Output of a DFT surrogate for possibly hypothetical materials (not calculations):

Al(100) contact to HfS$_2$ monolayer by ML-r²SCAN+rVV10 -> ideal work of separation (unrelaxed) 0.39 J/m²
LiBO$_2$(114) surface (space group P-4m2, tetragonal) by ML-DFT-r2SCAN -> VBM depth below vacuum 6.41 eV
PdSiF6 (space group R-3) by ML-DFT-r2SCAN (remark: without LO-TO splitting) -> highest phonon wavenumber at q = 0 (without LO–TO splitting) 733 1/cm
DyHfF$_7$ (space group P2$_1$, monoclinic) by ML-r²SCAN0 (remark: without LO-TO splitting) -> highest phonon wavenumber at q = 0 (without LO–TO splitting) 667 1/cm
amorphous Al82P18 oxide by ML-r²SCAN+rVV10 (remark: a learned potential made the glass) -> tensile modulus 128 GPa
CaMgGe (space group P4/nmm, tetragonal), paired Mg-on-Ge and Ge-on-Mg antisites, charge: 0 by ML-DFT-r2SCAN -> energy required to interchange two atoms on nearby lattice sites 3.61 eV
P63/mmc Co(10-11) on Immm CsS(011) by ML-r²SCAN+rVV10 (remark: this method failed a lab check) -> W$_{sep}$ 0.98 J/m²
Sn(100) deposited on β-silicon nitride-structured Si$_3$N$_4$(10−10) by ML-r²SCAN+rVV10 with HSE06 band edges -> electron injection barrier 3.48 eV
LiY6Ni2 (space group Immm), (110) surface by ML-DFT-r2SCAN -> surface formation energy 0.97 J/m²
PdS$_2$ (space group R-3m, rhombohedral) by ML-r²SCAN+rVV10 -> effective mass of holes 1.22 mₑ
monoclinic Ni$_3$Sn$_4$(001)/hexagonal Ti$_2$InN(10-10) interface by ML-r²SCAN+rVV10 (remark: this method failed a lab check) -> W$_{sep}$ 1.69 J/m²
Pna21 MgGeN2(100) on P-3m1 MgAl2C2(0001) by ML-r²SCAN+rVV10 (remark: this method failed a lab check) -> W$_{sep}$ 2.10 J/m²